Estimates, from a fitted model

# ML-estimated Debye temperature [kelvin]
ScRh3Si2 | 460
Ca2MgSb2 | 263
SbSiIr | 344
Zr3FeAl2C | 417
MnGe4 | 381
CoGeTe3 | 192
KZnBi | 171
OPdSb | 273